Approximate values: calculated results with some random noise added.

Turning to B in Pd at 450 K, the approximate r²SCAN grain boundary segregation free energy amounts to about -0.38 eV.
If approximate r²SCAN is used for cobalt in molybdenum at 700 K, the resulting grain boundary segregation free energy is about -1.1 eV.
The approximate r²SCAN grain boundary segregation free energy for hafnium in silver at 800 K is 0.0 eV.
Modelling osmium in ruthenium at 400 K with approximate r²SCAN, one finds that the grain boundary segregation free energy is -0.2 eV.
Turning to zirconium in nickel at 900 K, the approximate r²SCAN grain boundary segregation free energy amounts to about -1.12 eV.
For Sc in Ti at 450 K, we find the approximate r²SCAN grain boundary segregation free energy to be -0.19 eV.
